Predictions of a model fitted to DFT.

Within ML-r2SCAN, monoclinic V$_3$InGa$_2$Mo$_2$N$_3$ [Pm, #6] (remark: without LO-TO splitting) is found to have a highest-frequency Γ mode without LO–TO splitting of 634 cm^-1.
Within ML-r2SCAN, orthorhombic Y$_{12}$Co$_5$Te [Immm, #71] (remark: without LO-TO splitting) is found to have a highest-frequency Γ mode without LO–TO splitting of 221 cm^-1.
triclinic RbTcO$_4$ (rubidium pertechnetate) [P-1, #2] was studied in ML-r²SCANh (remark: without LO-TO splitting), where its highest-frequency Γ mode without LO–TO splitting equals 979 cm^-1.
Within ML-r²SCAN+U, orthorhombic NiMoO$_4$ (nickel molybdate) [Cmcm, #63] (remark: without LO-TO splitting) is found to have a highest-frequency Γ mode without LO–TO splitting of 965 cm^-1.
Within ML-r2SCAN, monoclinic HfOSe [C2/m, #12] (remark: without LO-TO splitting) is found to have a highest-frequency Γ mode without LO–TO splitting of 643 cm^-1.
tetragonal Ba$_5$Sr$_2$O$_5$(O$_2$)$_2$ [I4/mmm, #139] was studied in ML-r2SCAN (remark: without LO-TO splitting), where its highest-frequency Γ mode without LO–TO splitting equals 876 cm^-1.
Within ML-r2SCAN, trigonal CaMg$_2$As$_2$ [P-3m1, #164] (remark: without LO-TO splitting) is found to have a highest-frequency Γ mode without LO–TO splitting of 283 cm^-1.
rhombohedral ordered CdSe$_{0.25}$S$_{0.75}$ [R3m, #160] was studied in ML-r²SCANh (remark: without LO-TO splitting), where its highest-frequency Γ mode without LO–TO splitting equals 291 cm^-1.
Zn3Mo2O9 [P21/m] was studied in ML-HSE06 (remark: without LO-TO splitting), where its highest-frequency Γ mode without LO–TO splitting equals 1011 cm^-1.
Within ML-r²SCAN+U, monoclinic Sr$_2$CrMoO$_6$ [P2$_1$/c, #14] (remark: without LO-TO splitting) is found to have a highest-frequency Γ mode without LO–TO splitting of 805 cm^-1.
Within ML-r2SCAN, triclinic AgMg(CO$_3$)$_2$ [P-1, #2] (remark: without LO-TO splitting) is found to have a highest-frequency Γ mode without LO–TO splitting of 1477 cm^-1.
Within ML-r2SCAN, orthorhombic SrMn$_2$In$_2$CoPd$_{16}$ [Cmcm, #63] (remark: without LO-TO splitting) is found to have a highest-frequency Γ mode without LO–TO splitting of 229 cm^-1.